Surrogate-model predictions

With ML-estimated HSE06, we obtain for a complex of gallium replacing an oxygen atom and an iron interstitial in θ-Al2O3 a binding energy of the complex formed via Ga_O(-1) + Fe_i(0) → Ga_O–Fe_i(-1) of 0.9 eV.
With estimated HSE06, we obtain for P on the Ga site next to a V_As vacancy in zinc-blende GaAs (remark: shallow levels aren't counted) a E(0/-1) − E_VBM of 0.95 eV.
With ML-predicted HSE06, we obtain for the +1 state of the Ta_Si–V_Si complex in silicon a diffusion barrier of 2.12 eV.
Calculations on substitutional Fe on the Hf site and the V_Hf defect on neighbouring sites in polar orthorhombic HfO2 [Pca21] with ML-predicted HSE06 yield a binding energy, neutral complex from neutral partners of 0.57 eV.
With estimated HSE06, we obtain for P on Al's site next to interstitial Be in wurtzite AlN [P63mc] a charge-conserving binding energy for P_Al(+2) + Be_i(0) → P_Al–Be_i(+2) of 1.15 eV.
With ML-r2SCAN, we obtain for interstitial Co atoms with charge +1 in ZnS [F-43m] (zinc-blende) a diffusion barrier of 0.53 eV.
With ML-estimated r2SCAN, we obtain for Sc(i) in charge state +1 in C [Fd-3m] (diamond-cubic) a migration barrier of 2.61 eV.
Calculations on Nb on B's site next to P on B's site in BN [F-43m] with ML-predicted HSE06 yield a binding energy associated with Nb_B(+1) + P_B(+2) → Nb_B–P_B(+3) of -1.04 eV.
Calculations on the +2 state of the Pd interstitial in Cu2O (cuprite) with ML-predicted r2SCAN yield a kinetic barrier to long-range diffusion of 0.82 eV.
Calculations on Mo on Ga's site next to Mo on Ga's site in β-Ga2O3 with surrogate HSE06 yield a binding energy, neutral complex from neutral partners of 0.19 eV.
Calculations on the C-on-As substitution adjacent to Zr substituting for In in CuAu-type InGaAs2 (an ordered alloy) with surrogate HSE06 yield a binding energy in the neutral charge state of 1 eV.
Calculations on one Fe atom in place of a host Si atom next to one Zr atom in place of a host Si atom in β-Si3N4 with ML-predicted HSE06 yield a binding energy evaluated at the valence band's top of 0.29 eV.
With estimated HSE06, we obtain for the Na_Mo-N_i complex in 2H-MoS2 [P63/mmc] a binding energy (positive if they attract) (Na_Mo(-2) + N_i(0) → Na_Mo–N_i(-2)) of 1.61 eV.
Calculations on the first-neighbour pair formed by the C interstitial and a single Sc atom replacing C in 4H-SiC [P63mc] with ML-HSE06 yield a binding energy (positive if they attract) (between neutral defects) of 2.16 eV.
Calculations on As on O's site next to interstitial Cr in α-quartz SiO2 with surrogate HSE06 (remark: shallow levels aren't counted) yield a +2/+1 charge-state transition energy above the VBM of 1.35 eV.
Calculations on a nearest-neighbor pair of a H interstitial and Zn on the Ge site in germanium with ML-estimated HSE06 yield a binding energy (positive if they attract) (Fermi level at the valence band's top) of 1.1 eV.
With ML-predicted HSE06, we obtain for W on Ga's site next to interstitial Ga in wurtzite GaN a binding energy (positive if they attract) (W_Ga(0) + Ga_i(+1) + e⁻ → W_Ga–Ga_i(0)) of 2.19 eV.
Calculations on the nearest-neighbour pair of Mo at a site normally held by In and interstitial C in bixbyite In2O3 [Ia-3] with ML-HSE06 yield an energy lowering upon pairing, Mo_In(+2) + C_i(+4) → Mo_In–C_i(+6) of -2.86 eV.
With ML-HSE06, we obtain for the Cu_Zr-K_Zr complex in monoclinic ZrO2 [P21/c] a fixed-charge binding energy for Cu_Zr(-1) + K_Zr(-2) → Cu_Zr–K_Zr(-3) of 1.33 eV.
Calculations on interstitial Li as a nearest neighbour of substitutional B on the In site in zinc-blende InP with surrogate HSE06 yield a binding energy (positive if they attract) (B_In(0) + Li_i(+1) → B_In–Li_i(+1)) of 0.02 eV.
Calculations on Al on Zn's site next to interstitial K in wurtzite ZnO with ML-HSE06 yield a neutral binding energy of -0.52 eV.
Calculations on Y substituting for Sc beside B replacing a Sc atom in bixbyite Sc2O3 with surrogate HSE06 (remark: shallow levels aren't counted) yield a ε(+1/0) above the valence band maximum of 0.81 eV.
Calculations on Ti occupying one Ge site with one Na atom in an interstitial position as its nearest neighbour in hexagonal GeO2 with ML-HSE06 yield a binding energy (positive if they attract) (Fermi level at the conduction band's bottom) of 0.53 eV.
Calculations on Be at a site normally held by O paired with Cl occupying one O site at nearest-neighbour distance in wurtzite BeO with ML-predicted HSE06 (remark: shallow levels aren't counted) yield a position of the +1/0 level above the VBM of 4.59 eV.
Calculations on vacancy-mediated sulfur diffusion in Y2O3 [Ia-3] (bixbyite, on O's site, paired with a vacancy of O, charge 0) with ML-estimated r2SCAN yield an energy barrier for diffusion (excluding formation) of 2.89 eV.
With surrogate HSE06, we obtain for substitutional Sc on the Ga site in the first coordination shell of K at an interstitial site in crystalline InGaZnO4, with Ga and Zn ordered in rows a binding energy associated with Sc_Ga(0) + K_i(+1) → Sc_Ga–K_i(+1) of 0.11 eV.